Machine-learned estimates follow: all values approximate what the named method would give, and none is a calculation or measurement. Some random noise has been added.

The ML-estimated HSE06 result for the neutral-state binding energy of interstitial vanadium as a nearest neighbour of interstitial B in silicon is 2.28 eV.
Note on a complex of one vacancy and two Be and one Si on adjoining lattice sites in germanium (remark: all defects neutral): overall binding energy with ML-estimated HSE06 is about 1.3 eV.
At the ML-estimated HSE06 level, the overall binding energy for the vacancy-centred MgGa2V cluster in germanium (remark: all defects neutral) is about 2.95 eV.
The ML-estimated HSE06 stepwise interstitial binding energy for Hf at an interstitial site trapped by the dopant-decorated vacancy B4V in silicon (remark: all defects neutral) is 5.10 eV.
For the sequential binding energy (energy with which the preformed neutral cluster holds one further neutral interstitial) of the dopant-decorated vacancy Bi4V in silicon after capturing a single F interstitial, ML-estimated HSE06 yields 0.3 eV.
[ML-estimated HSE06] The pair binding strength (energy by which the neutral pair lies below its separate neutral constituents) for the Cu interstitial next to Pt occupying one Si site in SiGe is about 1.92 eV.
In the ML-estimated HSE06 description of a monovacancy with one B substituted in its first shell in Ge with interstitial Ag attached, the sequential binding energy (energy with which the preformed neutral cluster holds one further neutral interstitial) is 4.0 eV.
Modelling the SeMgV cluster in silicon (remark: all defects neutral) with ML-estimated HSE06, one finds that the cumulative binding energy is 4.82 eV.
